Surrogate-model predictions

## C15 ScNi<sub>2</sub>(111)/tetragonal NbAs(001)
ML-estimated r2SCAN+rVV10 results
ideal work of separation (W<sub>sep</sub>): 4.37 J/m²

## cubic GaSb(110)/tetragonal Si<sub>3</sub>Ge(112) [diamond structure (110)]
ML-estimated r2SCAN+rVV10 results
ideal work of separation (W<sub>sep</sub>): 1.52 J/m²

## Pd(111) on top of Ti-terminated Ti<sub>2</sub>SC(0001) (211 MAX type)
ML-estimated r2SCAN+rVV10 results
remark: this method has passed no lab check, and failed one on pairs that react
separation work: 5.46 J/m²

## monoclinic TaTe<sub>2</sub>(20-1)/orthorhombic LaGaO<sub>3</sub>(110)
ML-estimated r2SCAN+rVV10 results
remark: this method failed a lab check: work of separation
ideal work of separation (W<sub>sep</sub>): 0.33 J/m²

## orthorhombic Sb<sub>2</sub>S<sub>3</sub>(100)/perovskite LaRhO<sub>3</sub>(001)
ML-estimated r2SCAN+rVV10 results
ideal work of separation (W<sub>sep</sub>): 1 J/m²

## monoclinic TaSe<sub>3</sub>(10-1)/orthorhombic K<sub>2</sub>PtS<sub>2</sub>(011)
ML-estimated r2SCAN+rVV10 results
remark: this method failed a lab check: work of separation
ideal work of separation (W<sub>sep</sub>): 0.4 J/m²

## I4/mcm Ta2Si(211) on F-43m BN(100)
ML-estimated r2SCAN+rVV10 results
remark: this method failed a lab check: work of separation
ideal work of separation (W<sub>sep</sub>): 3.22 J/m²

## Pnnm PtGe2(010) on P63/mmc Os(10-11)
ML-estimated r2SCAN+rVV10 results
ideal work of separation (W<sub>sep</sub>): 3.74 J/m²

## β-Ta<sub>2</sub>N(10-10)/tetragonal NbP(103)
ML-estimated r2SCAN+rVV10 results
ideal work of separation (W<sub>sep</sub>): 3.39 J/m²

## hexagonal LiO(10-12)/GaSe(0001) [P6<sub>3</sub>/mmc]
ML-estimated r2SCAN+rVV10 results
ideal work of separation (W<sub>sep</sub>): 0.29 J/m²

## rhombohedral NiS(02-21)/rock-salt HoS(100)
ML-estimated r2SCAN+rVV10 results
ideal work of separation (W<sub>sep</sub>): 1.68 J/m²

## P-421m BaTe3(100) on P4mm BaTiO3(110)
ML-estimated r2SCAN+rVV10 results
ideal work of separation (W<sub>sep</sub>): 0.33 J/m²

## monoclinic TiO(001)/cubic LaZn(110)
ML-estimated r2SCAN+rVV10 results
ideal work of separation (W<sub>sep</sub>): 2.04 J/m²

## Cmcm Zr3AlN(001) on Fddd Ag2SO4(001)
ML-estimated r2SCAN+rVV10 results
remark: this method failed a lab check: work of separation
ideal work of separation (W<sub>sep</sub>): 2.5 J/m²

## cubic FeRh(110)/cubic TiRu(111)
ML-estimated r2SCAN+rVV10 results
ideal work of separation (W<sub>sep</sub>): 4.12 J/m²

## Fm-3m Ac(100) on P-3m1 CaMg2Bi2(0001)
ML-estimated r2SCAN+rVV10 results
remark: this method failed a lab check: work of separation
ideal work of separation (W<sub>sep</sub>): 1.28 J/m²

## hexagonal NbAu<sub>2</sub>(11-20)/antifluorite Ir<sub>2</sub>P(100)
ML-estimated r2SCAN+rVV10 results
ideal work of separation (W<sub>sep</sub>): 5.21 J/m²

## orthorhombic PtF<sub>4</sub>(100)/trigonal AlPO<sub>4</sub>(0001)
ML-estimated r2SCAN+rVV10 results
ideal work of separation (W<sub>sep</sub>): 1.15 J/m²

## Ga(010) on Si-ended V3Si(111) (A15 structure)
ML-estimated r2SCAN+rVV10 results
remark: this method has passed no lab check, and failed one on pairs that react
separation work: 2.77 J/m²

## monoclinic Hf<sub>2</sub>Te(100)/tetragonal Ti<sub>3</sub>Ge(110)
ML-estimated r2SCAN+rVV10 results
ideal work of separation (W<sub>sep</sub>): 2.39 J/m²

## I41/amd Sn(101) on I4/m Ta4N5(100)
ML-estimated r2SCAN+rVV10 results
ideal work of separation (W<sub>sep</sub>): 1.74 J/m²

## Pbcn FeAl3Si2(100) on Fm-3m NdTe(100)
ML-estimated r2SCAN+rVV10 results
ideal work of separation (W<sub>sep</sub>): 1.32 J/m²

## tetragonal Zr<sub>2</sub>Ni(110)/fcc Th(111)
ML-estimated r2SCAN+rVV10 results
ideal work of separation (W<sub>sep</sub>): 2.73 J/m²

## orthorhombic ZrPtGe(100)/cubic GaAs(100)
ML-estimated r2SCAN+rVV10 results
remark: this method failed a lab check: work of separation
ideal work of separation (W<sub>sep</sub>): 3.01 J/m²

## Pm-3n V3Ge(110) on F-43m YPtSb(110)
ML-estimated r2SCAN+rVV10 results
remark: this method failed a lab check: work of separation
ideal work of separation (W<sub>sep</sub>): 3.17 J/m²

## hexagonal Re(0001)/tetragonal InBi(102)
ML-estimated r2SCAN+rVV10 results
ideal work of separation (W<sub>sep</sub>): 2.28 J/m²

## tetragonal Ti<sub>4</sub>O<sub>5</sub>(101)/rhombohedral YOF(01-12)
ML-estimated r2SCAN+rVV10 results
remark: this method failed a lab check: work of separation
ideal work of separation (W<sub>sep</sub>): 1.86 J/m²

## R-3m GaGeTe(0001) on Fm-3m SnF3(111)
ML-estimated r2SCAN+rVV10 results
ideal work of separation (W<sub>sep</sub>): 0.17 J/m²

## cubic BaNbO<sub>3</sub>(110)/cubic Fe(100)
ML-estimated r2SCAN+rVV10 results
ideal work of separation (W<sub>sep</sub>): 1.97 J/m²

## Pna21 CdP2(100) on Fm-3m KBr(100)
ML-estimated r2SCAN+rVV10 results
ideal work of separation (W<sub>sep</sub>): 0.31 J/m²

## Pm-3m NiAl(110) on F-43m GaAs(111)A
ML-estimated r2SCAN+rVV10 results
remark: this method failed a lab check: work of separation
ideal work of separation (W<sub>sep</sub>): 1.29 J/m²

## cubic Nb<sub>3</sub>Ge(111)/wurtzite CuI(10-10)
ML-estimated r2SCAN+rVV10 results
remark: this method failed a lab check: work of separation
ideal work of separation (W<sub>sep</sub>): 2.03 J/m²